# Neural-network predictions for possibly hypothetical materials (not simulated directly)

Within ML-r2SCAN with HSE06 band edges, InGaAs2(110) with a NbRh overlayer (remark: this method failed a lab check) is found to have a Schottky barrier to the conduction band of -0.08 eV.
Sc5Mg2Rh2Cu [P4/mbm] was studied in ML-DFT (r2SCAN), where its heat of formation equals -0.46 eV atom⁻¹.